Estimates for ideal, clean interfaces

Pmc21 InGaN2(010) [wurtzite (10-10)] on P42/mnm ZnSb2O6(101); ML-r2SCAN+rVV10; W<sub>sep</sub> 1.4 J m-2
hexagonal Co (10-11)/A15 Cr<sub>3</sub>Si (100) stack; ML-r2SCAN+rVV10; W<sub>sep</sub> 4.9 J m-2
matlockite-type PbBrF (001)/NaCl-type TbN (100) stack; ML-r2SCAN+rVV10; W<sub>sep</sub> 0.4 J m-2
trigonal Ni<sub>2</sub>In<sub>3</sub> (10-10)/zinc-blende BN (111)A stack; ML-r2SCAN+rVV10 (remark: this method failed a lab check: work of separation); W<sub>sep</sub> 2.1 J m-2
full-Heusler Co<sub>2</sub>FeAl (100)/WC-type ZrTe (10-10) stack; ML-r2SCAN+rVV10; W<sub>sep</sub> 1.8 J m-2
NbC (110) with a Li (110) overlayer; ML-r2SCAN+rVV10 (remark: this method has passed no lab check, and failed one on pairs that react); W<sub>sep</sub> 2.8 J m-2
cubic LaH<sub>2</sub> (111)/cubic CaS (100) stack; ML-r2SCAN+rVV10 (remark: this method failed a lab check: work of separation); W<sub>sep</sub> 0.6 J m-2
L12 VRh<sub>3</sub> (100)/tetragonal TiGa<sub>3</sub> (112) stack; ML-r2SCAN+rVV10; W<sub>sep</sub> 4.5 J m-2
hexagonal YSF (0001)/orthorhombic CaSO<sub>4</sub> (100) stack; ML-r2SCAN+rVV10; W<sub>sep</sub> 0.7 J m-2
tetragonal Nb<sub>3</sub>B<sub>2</sub> (111)/orthorhombic PtGe (101) stack; ML-r2SCAN+rVV10; W<sub>sep</sub> 3.8 J m-2
cubic NdSe (100)/FeB-type TiB (101) stack; ML-r2SCAN+rVV10; W<sub>sep</sub> 2.2 J m-2
tetragonal Sn (101)/L12 TmIn<sub>3</sub> (110) stack; ML-r2SCAN+rVV10; W<sub>sep</sub> 1.5 J m-2
LiNbO<sub>3</sub> (11−20) with an Al (001) overlayer; ML-r2SCAN+rVV10 (remark: this method failed a lab check: a work of adhesion's change between two substrates); W<sub>sep</sub> 1.2 J m-2
cubic LaRh<sub>2</sub> (110)/tetragonal BaSrTi<sub>2</sub>O<sub>6</sub> (100) [perovskite (110)] stack; ML-r2SCAN+rVV10 (remark: this method failed a lab check: work of separation); W<sub>sep</sub> 1.9 J m-2
tetragonal AgTcO<sub>4</sub> (112)/hexagonal CdSe (11-20) stack; ML-r2SCAN+rVV10; W<sub>sep</sub> 0.7 J m-2
3C-Ag (110)/trigonal Ta<sub>2</sub>C (01-11) stack; ML-r2SCAN+rVV10; W<sub>sep</sub> 2.3 J m-2
body-centered cubic Na (110)/cubic HfB<sub>12</sub> (110) stack; ML-r2SCAN+rVV10; W<sub>sep</sub> 2 J m-2
trigonal Ta<sub>2</sub>C (10-10)/trigonal CaSb<sub>2</sub>O<sub>6</sub> (11-20) stack; ML-r2SCAN+rVV10 (remark: this method failed a lab check: work of separation); W<sub>sep</sub> 5.2 J m-2
Im-3m Li(111) on R-3m RbSmS2(10-14); ML-r2SCAN+rVV10 (remark: this method failed a lab check: work of separation); W<sub>sep</sub> 1 J m-2
Fm-3m Yb(110) on Fd-3m Lu2Sn2O7(110); ML-r2SCAN+rVV10 (remark: this method failed a lab check: work of separation); W<sub>sep</sub> 3.5 J m-2
hexagonal CaAgP (10-10)/tetragonal BaAl<sub>2</sub>Te<sub>4</sub> (100) stack; ML-r2SCAN+rVV10; W<sub>sep</sub> 0.6 J m-2
cubic Cs<sub>2</sub>TeCl<sub>6</sub> (110)/inverse perovskite K<sub>3</sub>AuO (110) stack; ML-r2SCAN+rVV10; W<sub>sep</sub> 0.3 J m-2
3C-Ag (111)/γ-Ni (100) stack; ML-r2SCAN+rVV10; W<sub>sep</sub> 3.1 J m-2
hexagonal YGa<sub>2</sub> (0001)/cubic HfO<sub>2</sub> (111) stack; ML-r2SCAN+rVV10 (remark: this method failed a lab check: work of separation); W<sub>sep</sub> 1.5 J m-2
hexagonal MoC (11-20)/hexagonal MoS<sub>2</sub> (0001) stack; ML-r2SCAN+rVV10 (remark: this method failed a lab check: work of separation); W<sub>sep</sub> 1 J m-2
P-3m1 La2O3(0001) on Fd-3m Ge(110); ML-r2SCAN+rVV10; W<sub>sep</sub> 1.1 J m-2
cubic TaIr<sub>3</sub> (111)/fcc Cu (111) stack; ML-r2SCAN+rVV10; W<sub>sep</sub> 4 J m-2
P4132 Mo3Al2C(100) on P21/c Pt5Se4(001); ML-r2SCAN+rVV10; W<sub>sep</sub> 2.4 J m-2
hexagonal FeSn (0001)/cubic MgAg (111) stack; ML-r2SCAN+rVV10; W<sub>sep</sub> 2.1 J m-2
P42/mmc PtS(110) on P4/mmm K2PdCl4(111); ML-r2SCAN+rVV10; W<sub>sep</sub> 0.5 J m-2
orthorhombic LaInO<sub>3</sub> (100)/palmierite-type Ba<sub>3</sub>V<sub>2</sub>O<sub>8</sub> (01-12) stack; ML-r2SCAN+rVV10; W<sub>sep</sub> 1.2 J m-2
R-3m Ti8C5(01-12) on I-4 Cu2ZnGeTe4(100); ML-r2SCAN+rVV10 (remark: this method failed a lab check: work of separation); W<sub>sep</sub> 1.7 J m-2